# Predictions of a model fitted to DFT for real and hypothetical materials

With ML-r2SCAN, we obtain for a tetragonal Y<sub>5</sub>Sn<sub>4</sub>Al(112) slab (space group #123) a surface energy γ of 0.91 J m-2.
With ML-r2SCAN, we obtain for triclinic Lu<sub>3</sub>ScGe<sub>3</sub>B<sub>6</sub>Mo<sub>4</sub>W (space group #1) a bulk elastic modulus of 179 GPa.
Calculations on Sr2PtAl7 (space group P-4m2) with ML-r2SCAN yield an estimated E<sub>gap</sub> of 0.00 eV.
Calculations on an isolated Sn solute atom in fcc copper with ML-r2SCAN yield an E<sub>sol</sub> relative to the pure solute element of 0.53 eV.